ML-r²SCAN predicts that a (001)-oriented surface of manganese copper phosphide (MnCu5P) in P4/mmm has a r2SCAN-calculated hydrogen adsorption energy ΔE_H of -0.22 eV.

ML-r2SCAN+rVV10 with HSE06 band edges gives Ba2ZnN2 (001) covered by BaZrO3 (100) a ΔEv (film relative to the substrate) of -1.72 eV.

ML-r²SCAN predicts that Pr2(GeN2)3 in C2/m has a formation enthalpy of -0.69 eV atom⁻¹.

ML-HSE06 + SOC gives the InAsP (25% P)–In0.6875Al0.3125As0.5625Sb0.4375 heterointerface, coherently strained to (001)-oriented GaSb (remark: this method failed a lab check) a ΔEc (second layer relative to the first layer) of 0.50 eV.

ML-RPBE gives the (01-15) surface of Er2Rh3C in R-3m a DFT (RPBE) adsorption energy for O* of -1.56 eV.

ML-r²SCAN gives a largely disordered SrTa/a-HfSiO4 gate stack (remark: a learned potential made the glass; this method failed a lab check) a Φm,eff of 3.57 eV.

ML-r2SCAN with HSE06 band edges gives BP (001) contacted by GdB2 (remark: this method failed a lab check; 4f levels left out) a barrier height ΦBn of 1.09 eV.

ML-r²SCAN gives strontium zirconium niobium oxide (Sr2ZrNbO6) in P4/mmm a formation enthalpy of -3.30 eV atom⁻¹.